Estimated by a model fitted to DFT

1. SiC [F-43m], Re migration by the vacancy mechanism, 3C, on C's site, paired with a vacancy of C, charge +1: ML-predicted r²SCAN migration barrier 5.55 eV
2. BN [F4̄3m], Ca_B–Re_B: ML-estimated HSE association energy for (Ca_B-Re_B)²⁻ from Ca_B⁻ + Re_B⁻ (positive if bound) -0.06 eV
3. α-Al₂O₃, As_O–N_O: surrogate HSE (remark: shallow levels aren't counted) (+/2+) thermodynamic transition level above the valence band edge 2.33 eV
4. In₂O₃ [Ia3̄], migration of the ruthenium interstitial, bixbyite, +1 charge state: ML-estimated r²SCAN migration barrier 1.29 eV
5. A-La₂O₃, S_O–Zr_La: ML-HSE (remark: shallow levels aren't counted) (3+/5+) thermodynamic transition level above the valence band edge 1.46 eV
6. m-HfO₂, B_Hf–Ti_Hf: ML-predicted HSE association energy for (B_Hf-Ti_Hf)⁴⁻ from B_Hf²⁻ + Ti_Hf²⁻ (positive if bound) -0.3 eV
7. GaN [P63mc], W migration by the vacancy mechanism, wurtzite, on Ga's site, paired with a vacancy of Ga, charge 0: estimated r²SCAN migration barrier 2.74 eV
8. β-Ga₂O₃, Re_Ga–Si_O: surrogate HSE association energy for (Re_Ga-Si_O)⁴⁺ from Re_Ga²⁺ + Si_O²⁺ (positive if bound) -0.54 eV